A fitted model's guesses for possibly hypothetical materials:

MgTi2MnNi2Ga2 (P-4m2, no. 115) by ML-r2SCAN meta-GGA => longitudinal speed of sound 5.6 km s⁻¹
Ba2SrGe16 (P-3m1, no. 164) by ML-r2SCAN meta-GGA => longitudinal speed of sound 4.5 km s⁻¹
Y3Nb3Ru10B4 (Amm2, no. 38) by ML-r2SCAN meta-GGA => longitudinal speed of sound 6.2 km s⁻¹
Ru5Cr4Rh (P4/mmm) by ML-r2SCAN meta-GGA => longitudinal speed of sound 6.1 km s⁻¹
YLa5P6 (C2/m, no. 12) by ML-r2SCAN meta-GGA => longitudinal speed of sound 5.4 km s⁻¹
FeIn5Nb2 (Fm-3m, no. 225) by ML-r2SCAN meta-GGA => longitudinal speed of sound 4.4 km s⁻¹
TiCuN3 (C2/m, no. 12) by ML-r2SCAN meta-GGA => longitudinal speed of sound 5.9 km s⁻¹
AgBi2Te3Cl (P2_1/m, no. 11) by ML-r2SCAN+rVV10 => longitudinal speed of sound 2.8 km s⁻¹
Ti4FeSn (Fm-3m, no. 225) by ML-r2SCAN meta-GGA => longitudinal speed of sound 5.6 km s⁻¹
LaCrMoS6 (P-31c, no. 163) by ML-r2SCAN+U => longitudinal speed of sound 5.1 km s⁻¹
Sc3NiAl3Sn2 (P-62m, no. 189) by ML-r2SCAN meta-GGA => longitudinal speed of sound 5.8 km s⁻¹
Pd4RhCu2In (R-3m, no. 166) by ML-r2SCAN meta-GGA => longitudinal speed of sound 4.6 km s⁻¹
CuPdSn4 (P4/mmm, no. 123) by ML-r2SCAN meta-GGA => longitudinal speed of sound 3.5 km s⁻¹
Ag4Ge2Te2SO3 (P-1) by ML-r2SCAN meta-GGA => longitudinal speed of sound 3.0 km s⁻¹
NiZn3 (Imm2, no. 44) by ML-r2SCAN meta-GGA => longitudinal speed of sound 4.8 km s⁻¹
Ba2YGaO5 (Imma, no. 74) by ML-r2SCAN meta-GGA => longitudinal speed of sound 5.6 km s⁻¹
TiNiBe (Pnma, no. 62) by ML-r2SCAN meta-GGA => longitudinal speed of sound 6.6 km s⁻¹
Zr2AlSb3 (P-4m2, no. 115) by ML-r2SCAN meta-GGA => longitudinal speed of sound 5.2 km s⁻¹
LaPd4Al (Cmmm, no. 65) by ML-r2SCAN meta-GGA => longitudinal speed of sound 4.6 km s⁻¹
Y3Ag4Al2 (Amm2) by ML-r2SCAN meta-GGA => longitudinal speed of sound 4.3 km s⁻¹
CaSe4Ge12 (Im-3) by ML-r2SCAN meta-GGA => longitudinal speed of sound 4.3 km s⁻¹
CaRh5P2 (Immm, no. 71) by ML-r2SCAN meta-GGA => longitudinal speed of sound 5.6 km s⁻¹
Hf2Mo3F20 (I4/m, no. 87) by ML-r2SCAN+U => longitudinal speed of sound 4.4 km s⁻¹
Ti3SnN (Pm-3m) by ML-r2SCAN meta-GGA => longitudinal speed of sound 6.2 km s⁻¹